Estimates, from a fitted model

Columns: ML-estimated direct band-gap energy [eV]; ML-estimated melting point [K]; ML-estimated modulus of rigidity [GPa]; ML-estimated bulk modulus B [gigapascals]; ML-estimated Debye temperature [K]
NaH6ClO7, 7.9 410 10 23.2 355
CrCo7O12 (C2/m), 1.3 1500 61 161 495
SbSe0.96S0.04I (Pnma), 1.6 700 10 20.9 137
CeAgS2, 1.7 1700 27 66 240
Ho2Sc5Tl3Te12, 0.8 1500 22 37.4 181
Al6Te10Pb, 1.8 1100 14 24.4 181
BiNO, 1.9 980 35 75 229
BaInAgSe3, 2.1 1200 20 39.9 191
TlSeBr, 2.0 600 8 19.3 117
Ba8Zr3Cd3Se18, 1.8 1500 22 42.2 207
CsO3, 2.7 570 6.2 15.9 152
(CH3NH3)3Bi2Cl9, 3.9 490 7.1 14.3 210
Cd3Te2Br2, 2.7 920 10 23.7 136
ZrTe0.5S1.5, 1.1 1600 23 37.1 243
SnI, 1.2 580 9 19.8 131
Ge2I, 1.3 750 15 26.1 188
CsH2C3S, 2.7 550 4.9 11.6 175
Cs2AgSbBr2.93Cl3.07, 2.7 750 9 23.7 151
In0.04Sn0.96S, 1.3 1100 20 32.8 219
Ba3Ag2Ge2Se8, 1.9 1200 19 37.4 194
HfNF, 3.9 2200 90 182 416
K2AgInBr1.19I4.81, 2.1 650 6.6 14.7 115
SmCuSeS, 2.0 1500 34 73 264
Cs3PO4, 5.7 1200 12 32.1 189
NaMg(NH3)2(BH4)3, 7.9 440 9 15.9 391
Cs2NbCu0.85Ag0.15Se4, 2.4 1100 8 17.9 143
KRb5S7, 2.8 780 7.8 17.0 178
Sb6SnTe10, 0.25 820 18 34.7 168
KNdO2, 5.5 2100 45 76 370
TlAg3Se3, 0.68 770 9 36.0 128
BiS0.57Se0.43I, 1.5 800 12 23.6 132
Cs3Bi2F9, 6.0 910 12 21.9 178